Surrogate-model predictions

- sapphire (Al2O3), vanadium in an interstitial position paired with barium incorporated on the aluminum sublattice: ML-HSE06 (remark: shallow levels aren't counted) (2-/-) defect level above the top of the valence band 7.7 eV